Surrogate-model predictions

estimated HSE06 hybrid DFT run on 4H-SiC (space group P63mc), Mn on C's site next to vanadium (V, which isn't a vacancy) on Si's site (remark: shallow levels aren't counted) finished: (-/2-) double acceptor level above the valence band = 2.96 eV